ML-r2SCAN+rVV10 with HSE06 band edges predicts that a substitutional Fe impurity at the Zn site in BeTe3Zn2 in Cc (remark: further charges may be stable) has an acceptor level (-1/0) above Ev of 1.67 eV. ML-r2SCAN+rVV10 with HSE06 band edges predicts that La(111) deposited on CdF2(110) has an electron barrier height of -0.09 eV. ML-r²SCAN predicts that the (101) surface of BaCaGe in P4/nmm has a surface energy σ of 0.57 J/m². ML-r²SCAN predicts that Al2MgNiSr4 in P-3m1 has a bulk resistivity at room temperature of 46.3 μΩ·cm. ML-r²SCAN predicts that Ir7Si in Fm-3m has a bulk modulus B of 354 GPa. ML-r2SCAN+rVV10 predicts that a (11-1)-oriented Ga6Se7 surface in P2_1/m has a surface energy σ of 0.32 J/m². ML-r²SCAN predicts that amorphous Sb94Al6 oxide (remark: a learned potential made the glass) has an estimated Eg (with band tails) of 2.37 eV. ML-r2SCAN on a learned potential's paths predicts that B diffusion via vacancies in BTi2W in Cmmm (path: the easiest) has a migration energy barrier of 2.09 eV. ML-r2SCAN+rVV10 gives C8H13CdF2N5O4 in P-1 a rigidity modulus of 7.6 GPa. ML-r²SCAN predicts that the Cd impurity in Ni at T = 800 K has a free energy change per solute atom on segregation from the bulk to grain boundaries of -0.72 eV. ML-r²SCAN predicts that V3Re4N5 in P-6m2 has a rigidity modulus of 245 GPa. ML-HSE gives Al3Co6MgP7Ta6 in C2 an optical permittivity ε_opt of 18.3. ML-r2SCAN+rVV10 with HSE06 band edges predicts that a substitutional Se impurity at the S site in Pt2S6Sn in C2/m (in the growth that favours it most) (remark: further charges may be stable) has a defect formation energy at mid-gap of 0.04 eV. ML-r2SCAN+rVV10 with HSE06 band edges predicts that F on Te's site in NaNdTe2 in Fd-3m (remark: further charges may be stable; 4f levels left out) has an acceptor level (-1/0) above Ev of 1.89 eV. ML-DD-r2SCANH with spin-orbit coupling predicts that Br9C2Dy5 in P-4m2 (remark: 4f levels left out) has an estimated electronic band gap of 2.86 eV. ML-r²SCAN gives a (100)-oriented Hf15N8Sb surface in Imm2 a surface energy σ of 1.91 J/m². ML-HSE06 with spin–orbit coupling gives the AlGaN (Al content 6.25%)–InGaN (In content 12.5%) heterointerface, pseudomorphic on GaN(0001) (remark: this method failed a lab check) a VBO (first layer relative to the second layer) of -0.22 eV. ML-r²SCAN gives the Ca_Ti + Ti_Ca antisite pair in calcium titanium trioxide in P2_1/c (charge: 0) a defect formation energy E_form of a closely spaced antisite pair of 2.50 eV. an ML model of a dielectric-dependent hybrid with spin–orbit coupling predicts that the β-(Al0.375Ga0.625)2O3–β-(Al0.75In0.25)2O3 heterointerface, pseudomorphic on β-Al0.5Ga1.5O3(−201) (remark: this method failed a lab check) has a CBO (second layer relative to the first layer) of 0.35 eV. ML-r²SCAN gives a (110)-oriented Al2Be4O7 surface in C222_1 a surface energy σ of 1.57 J/m². ML-RPBE gives a (010)-oriented ordered Sr0.5Ca0.5Ga2 surface in Immm a RPBE adsorption energy of O of -1.35 eV. ML-HSE predicts that the (314) surface of Ca4P2O in I4/mmm (from the bulk band edges) has an ionization energy of 2.82 eV. ML-r²SCAN gives a (10-11)-oriented Cu2O3Ru surface in R-3m a surface energy σ of 0.96 J/m². ML-r2SCAN with HSE06's shift predicts that SiAlON glass (30.5 at.% Si, 4.2 at.% Al, 61.4 at.% O and 3.9 at.% N) (remark: a learned potential made the glass; this method failed a lab check) has an estimated optical gap E_opt from Tauc extrapolation of 6.76 eV. ML-r2SCAN+rVV10 gives O7Ta2Zr in Cm a formation energy from the elements of -3.28 eV/atom. ML-r²SCAN gives ZrZnSe in I4/mmm a formation energy from the elements of -0.89 eV/atom. ML-r²SCAN predicts that MgNi16Sr2 in R3m has an unscreened plasma frequency of 2.95 eV. ML-HSE gives FeMo2O11Sn2Tb in P-1 (remark: 4f levels left out) an estimated electronic band gap of 1.53 eV. ML-r2SCAN+rVV10 predicts that TaHfON glass (18.4 at.% Ta, 13.9 at.% Hf, 55.5 at.% O and 12.2 at.% N) (remark: a learned potential made the glass) has a material density of 8.96 g/cm3. ML-r²SCAN gives Ge2NNb3Ni in Pmmm an estimated electronic band gap of 0.00 eV. ML-r2SCAN+rVV10 with HSE06 band edges predicts that Pm-3m TbHg(110) on top of Fm-3m GeTe(111) (remark: this method failed a lab check; 4f levels left out) has an electron barrier height of 0.17 eV. ML-r2SCAN+U gives Ba6Ta2U in P-31m (remark: without LO-TO splitting) a top zone-centre optical mode of 158 cm⁻¹.